Surrogate-model predictions

| compound | space group | case | theory | result |
|---|---|---|---|---|
| 4H-CSi | - | defect pair of a S atom occupying a C lattice site and Fe at an interstitial site (S_{C}–Fe_{i}) | ML-estimated HSE | complex binding energy for S_{C}^{••} + Fe_{i}^{•} ⇌ (S_{C}–Fe_{i})^{•••} (energy released on pairing) -1.34 eV |
| ordered Hf0.5Zr0.5O2 | Pc | defect pair of a Ta atom occupying a Hf lattice site and Mn at an interstitial site (Ta_{Hf}–Mn_{i}), an ordered alloy | ML-HSE | complex binding energy for EF at the CBM (energy released on pairing) 0.26 eV |